Surrogate-model predictions

estimated HSE gives a S–Cu defect pair (S(Te)–Cu(Cd)) in CdTe an Eb (positive means attraction) for (Cu(Cd)-S(Te))^- from Cu(Cd)^- + S(Te)^0 of 0.03 eV.

ML-HSE predicts that an Y–Fe defect pair (Y(Hf)–Fe(Hf)) in monoclinic HfO2 has an Eb (positive means attraction) for (Fe(Hf)-Y(Hf))^- from Fe(Hf)^0 + Y(Hf)^- of 0.27 eV.

estimated HSE predicts that an O–As defect pair (O(i)–As(O)) in alpha-quartz SiO2 has an Eb (positive means attraction) for neutral defects of 3.85 eV.

ML-estimated HSE gives N on Ge's site next to Te on Ge's site in diamond-cubic Ge (space group Fd-3m) an Eb (positive means attraction) for EF at the VBM of 1.08 eV.

ML-estimated HSE gives B on Ga's site next to Sn on In's site in CuAu-I ordered InGaAs2 (space group P-4m2) (an ordered alloy) an Eb (positive means attraction) for (B(Ga)-Sn(In))^+ from B(Ga)^0 + Sn(In)^+ of -0.04 eV.

ML-estimated HSE gives vanadium in an interstitial position neighboring substitutional Ge on the Si site in β-Si3N4 an Eb (positive means attraction) for (Ge(Si)-vanadium(i))^2- from Ge(Si)^2- + vanadium(i)^0 of 1.15 eV.

ML-estimated HSE gives La on Hf's site next to N on O's site in HfSiO4 (space group I41/amd) an Eb (positive means attraction) for neutral defects of 1.66 eV.

ML-predicted HSE predicts that K on Ga's site next to N on O's site in beta-Ga2O3 (space group C2/m) has an Eb (positive means attraction) for (K(Ga)-N(O))^2+ from K(Ga)^0 + N(O)^2+ of 2.98 eV.